Learned estimates of DFT results for possibly hypothetical materials (not first-principles results).

tetragonal Na3NbO8(102) slab in I-42m
functional: ML-r2SCAN meta-GGA
ionization energy: 4.7 eV

NiAlSiB amorphous alloy (atomic ratio Ni:Al:Si:B = 59:19:8:14)
functional: ML-r2SCAN meta-GGA
remark: a learned potential made the glass; the modulus is about 15% above a fully relaxed glass's
Young's modulus: 142 GPa